Properties predicted by machine learning (not first-principles results).

Calculations on Sn2Ni2Ca [C2/m, No. 12] with ML-DFT-r2SCAN yield an imaginary part of the dielectric constant due to interband transitions at 0.75 eV of 30.1.